Estimates, from a fitted model

# ML-estimated room-temperature thermal conductivity [W/(m K)]
GdLaO3 = 2.12
Ga2Sr5Sb6 = 1.09
O4Rb6Zn = 1.01
Pd3CeSe4 = 2.44
RuCrO5 = 4.97
AgNa2P = 1.54
MnEu2S5 = 1.88
Ag3NaSe2 = 0.356
SmSb1.18Te0.82 = 11.4
ErCsTe2 = 1.22
orthorhombic Ca1.8Mg0.2SiS4 (Pnma) = 2.08
Al2Ni = 91
SrFBaBiS3 = 0.78
Cd0.26Ba0.74Te = 0.97
ReSeO = 11.8
PdTiSb = 3.09
monoclinic NaLuTe2S8 (C2/c) = 1.05
As2PdS6 = 7.5
Cmcm PrInS3 = 1.20
Ba3InSi3Ag7S14 = 0.408
Ca4.84Nd0.16P3O12F = 2.02
Zr0.52Ti0.48O2 = 3.72
Zn6In3P7 = 3.26
In4S3 = 1.03